| Crystal | Symmetry | Case | Theory | Remark | Result |
|---|---|---|---|---|---|
| Ca2LaSc2Ir10Os | #164 | (0001) surface | ML-r2SCAN | - | work function φ 2.74 eV |
| BaNi(SeO3)2 | R-3 | neutral O vacancy, O-rich | ML-r2SCAN+U | - | defect formation energy 2.75 eV |
| I41/amd Mo2N(100) on P21/c As2Se3(010) | - | - | ML-r2SCAN+rVV10 with HSE06 band edges | this method failed a lab check | electron Schottky barrier 1.26 eV |
| La4Rh3Si | #25 | - | ML-r2SCAN | - | incompressibility 71 GPa |
| BiTiSbO6 | Pna21 | - | ML-r2SCAN | - | modulus of rigidity 81 GPa |
| Ni3C (01-12)/BP (111)B | - | - | ML-r2SCAN+rVV10 | this method failed a lab check | work of interfacial separation 3.75 J m-2 |
| Sc6Ge2Te3Se | C2/m | (201) surface | ML-r2SCAN | - | surface energy 0.77 J m-2 |
| TiC (100)/1L MoSSe (Se side down) | - | - | ML-r2SCAN+rVV10 with HSE06 band edges | this method failed a lab check | electron Schottky barrier 0.93 eV |